## K4ZnMnV4O14 [P4_2/m, no. 84], temperature: 300 K
ML-DFT (r2SCAN) results
heat-capacity-weighted mean anharmonic linewidth relative to frequency (%): 6.67

## Ca6Cd3B2H2O13 [P1, no. 1], temperature: 300 K
ML-DFT (r2SCAN) results
heat-capacity-weighted mean anharmonic linewidth relative to frequency (%): 4.71

## KH2VO4 [Fdd2, no. 43], temperature: 300 K
ML-DFT (r2SCAN) results
heat-capacity-weighted mean anharmonic linewidth relative to frequency (%): 7.20

## Li4SnO4 [Cmcm], at 300 K
ML-DFT (r2SCAN) results
heat-capacity-weighted mean anharmonic linewidth relative to frequency (%): 2.14